{"formula": "K2CaSn2O5(CO3)", "sg": "P6322", "xc": "ML-r²SCAN shifted to the HSE06 gap", "optical anisotropy Δn in the long-wavelength limit": 0.046}
{"formula": "monoclinic NiTa4O11", "sg": "Cm", "xc": "ML-r²SCAN shifted to the HSE06 gap", "optical anisotropy Δn in the long-wavelength limit": 0.072}
{"formula": "AgGaSiSe4", "sg": "I-4", "xc": "ML-r²SCAN+rVV10 shifted to the HSE06 gap", "optical anisotropy Δn in the long-wavelength limit": 0.0248}
{"formula": "hexagonal NiClBr", "sg": "P63mc", "xc": "ML-r²SCAN+U+rVV10 shifted to the HSE06 gap", "optical anisotropy Δn in the long-wavelength limit": 0.069}
{"formula": "orthorhombic Ca2Ta2O7", "sg": "Cmcm", "xc": "ML-r²SCAN shifted to the HSE06 gap", "optical anisotropy Δn in the long-wavelength limit": 0.034}
{"formula": "Li3Cr(NO2)6", "sg": "R-3", "xc": "ML-r²SCAN+U shifted to the HSE06 gap", "optical anisotropy Δn in the long-wavelength limit": 0.179}
{"formula": "CsRb2TaPo4", "sg": "I-42m", "xc": "ML-r²SCAN shifted to the HSE06 gap + spin-orbit coupling", "optical anisotropy Δn in the long-wavelength limit": 0.0225}
{"formula": "monoclinic GeSeS", "sg": "P21/m", "xc": "ML-r²SCAN+rVV10 shifted to the HSE06 gap", "optical anisotropy Δn in the long-wavelength limit": 0.51}
{"formula": "orthorhombic Ba4Ag4Ge2Te9", "sg": "Pbam", "xc": "ML-r²SCAN+rVV10 shifted to the HSE06 gap", "optical anisotropy Δn in the long-wavelength limit": 0.126}
{"formula": "triclinic MgV2O2F6", "sg": "P-1", "xc": "ML-r²SCAN+U shifted to the HSE06 gap", "optical anisotropy Δn in the long-wavelength limit": 0.33}
{"formula": "monoclinic Hf3Nb6Co3Ni6O32", "sg": "P21", "xc": "ML-r²SCAN+U shifted to the HSE06 gap", "optical anisotropy Δn in the long-wavelength limit": 0.103}
{"formula": "orthorhombic CuPaSn2S5", "sg": "Cmc21", "xc": "ML-r²SCAN+rVV10 shifted to the HSE06 gap", "optical anisotropy Δn in the long-wavelength limit": 0.30}
{"formula": "orthorhombic NaTaWO6", "sg": "Imma", "xc": "ML-r²SCAN shifted to the HSE06 gap", "optical anisotropy Δn in the long-wavelength limit": 0.039}
{"formula": "SrPbLaSbO6", "sg": "P-1", "xc": "ML-r²SCAN shifted to the HSE06 gap", "optical anisotropy Δn in the long-wavelength limit": 0.0172}
{"formula": "rhombohedral K2TlGa3F12", "sg": "R-3m", "xc": "ML-r²SCAN shifted to the HSE06 gap", "optical anisotropy Δn in the long-wavelength limit": 0.0164}
{"formula": "monoclinic B5H8N2", "sg": "P21/c", "xc": "ML-r²SCAN+rVV10 shifted to the HSE06 gap", "optical anisotropy Δn in the long-wavelength limit": 0.102}
{"formula": "monoclinic C20H8S2", "sg": "P21/c", "xc": "ML-r²SCAN shifted to the HSE06 gap", "optical anisotropy Δn in the long-wavelength limit": 0.82}
{"formula": "rhombohedral Yb2(SeO4)3", "sg": "R-3", "xc": "ML-r²SCAN shifted to the HSE06 gap", "optical anisotropy Δn in the long-wavelength limit": 0.0049}
{"formula": "SrZrN2", "sg": "C2/c", "xc": "ML-r²SCAN shifted to the HSE06 gap", "optical anisotropy Δn in the long-wavelength limit": 0.133}
{"formula": "AuAs", "sg": "P21/c", "xc": "ML-r²SCAN shifted to the HSE06 gap", "optical anisotropy Δn in the long-wavelength limit": 0.85}
{"formula": "monoclinic LaNbO4", "sg": "C2/c", "xc": "ML-r²SCAN shifted to the HSE06 gap", "optical anisotropy Δn in the long-wavelength limit": 0.095}
{"formula": "hexagonal CaMn2Bi2F16", "sg": "P63/mmc", "xc": "ML-r²SCAN+U shifted to the HSE06 gap", "optical anisotropy Δn in the long-wavelength limit": 0.0165}
{"formula": "monoclinic MoVOF9", "sg": "P21/c", "xc": "ML-r²SCAN+rVV10 shifted to the HSE06 gap", "optical anisotropy Δn in the long-wavelength limit": 0.073}
{"formula": "monoclinic Sn2Ge2S5", "sg": "P21/c", "xc": "ML-r²SCAN shifted to the HSE06 gap", "optical anisotropy Δn in the long-wavelength limit": 0.157}
{"formula": "orthorhombic BaLa2Te4", "sg": "Cmcm", "xc": "ML-r²SCAN+rVV10 shifted to the HSE06 gap", "optical anisotropy Δn in the long-wavelength limit": 0.050}
{"formula": "trigonal Gd2Dy6TeSe3O8", "sg": "P-3m1", "xc": "ML-r²SCAN shifted to the HSE06 gap", "optical anisotropy Δn in the long-wavelength limit": 0.036}
{"formula": "triclinic N20H14Br2O2", "sg": "P-1", "xc": "ML-r²SCAN+rVV10 shifted to the HSE06 gap", "optical anisotropy Δn in the long-wavelength limit": 0.29}
{"formula": "Cs3BiMo3Se13", "sg": "Pc", "xc": "ML-r²SCAN shifted to the HSE06 gap + spin-orbit coupling", "optical anisotropy Δn in the long-wavelength limit": 0.216}
{"formula": "triclinic Sr6Bi2As3H3F36", "sg": "P-1", "xc": "ML-r²SCAN+rVV10 shifted to the HSE06 gap", "optical anisotropy Δn in the long-wavelength limit": 0.0248}
{"formula": "monoclinic Li3ScFe2O6", "sg": "C2/m", "xc": "ML-r²SCAN shifted to the HSE06 gap", "optical anisotropy Δn in the long-wavelength limit": 0.148}
{"formula": "orthorhombic NdO(VO3)", "sg": "Pcca", "xc": "ML-r²SCAN+rVV10 shifted to the HSE06 gap", "optical anisotropy Δn in the long-wavelength limit": 0.109}
{"formula": "rhombohedral Sr4MgRe2O12", "sg": "R-3m", "xc": "ML-r²SCAN+U shifted to the HSE06 gap", "optical anisotropy Δn in the long-wavelength limit": 0.0187}